Compound, Space group, Theory, Result
Ta4Se9, "Cmcm, No. 63", ML-r2SCAN+rVV10, plasma energy ħω_p 2.04 eV
BaMgAgGa2, "Imm2, No. 44", ML-r2SCAN, plasma energy ħω_p 4.36 eV
V5Pd3, "C222_1, No. 20", "ML-r2SCAN, from the Fermi surface", ⟨ħω_p⟩ 2.15 eV
Sr2ScZn5, "Cmcm, No. 63", ML-r2SCAN, plasma energy ħω_p 2.95 eV
Nb6CrIr, I4/mmm, ML-r2SCAN, plasma energy ħω_p 5.13 eV
MnRhZn4, Immm, ML-r2SCAN, plasma energy ħω_p 3.76 eV
BaY2Rh4In, "R-3m, No. 166", ML-r2SCAN, plasma energy ħω_p 3.31 eV
LaAgSb3, "I4mm, No. 107", ML-r2SCAN, plasma energy ħω_p 5.16 eV
Ca15Sn21Ge2Pd13, "C2/m, No. 12", ML-r2SCAN, plasma energy ħω_p 2.98 eV
Pd6Pt2Cu, "Immm, No. 71", ML-r2SCAN, plasma energy ħω_p 4.72 eV
KLi4Ti6B18, P6/mmm, ML-r2SCAN, plasma energy ħω_p 3.20 eV
AlAg14Sb3, "Cm, No. 8", ML-r2SCAN+rVV10, plasma energy ħω_p 4.33 eV
Fe3Ti(PO4)6, R3, ML-r2SCAN+U, plasma energy ħω_p 0.48 eV
Ta5W4Al, "P4/mmm, No. 123", ML-r2SCAN, plasma energy ħω_p 4.48 eV
SrPd4Sn2, "I4/mcm, No. 140", ML-r2SCAN, plasma energy ħω_p 4.31 eV
Zr4NbGa2Si2Te4Se5, "P-1, No. 2", ML-r2SCAN, plasma energy ħω_p 1.85 eV